compound & symmetry & system & method & diffusion barrier [eV] \\
\hline
DyTa$_7$O$_{19}$ & P-6c2, hexagonal & oxygen diffusing interstitially, ion charge: -2, path: the easiest & ML-HSE06 on a learned potential's paths & 1.2 \\
Pd$_8$Si$_2$Se & C2/m, monoclinic & silicon diffusing interstitially, path: the easiest & ML-r2SCAN on a learned potential's paths & 1.0 \\
Ti$_6$Zn$_6$Ga$_7$Ir$_8$Au & P2/m, monoclinic & Va$_{\mathrm{Ga}}$ migration, path: the easiest & ML-r2SCAN on a learned potential's paths & 1.2 \\
Pd$_3$RuO$_8$ & Immm, orthorhombic & Va$_{\mathrm{O}}$ migration, path: the easiest & ML-r2SCAN on a learned potential's paths & 1.7 \\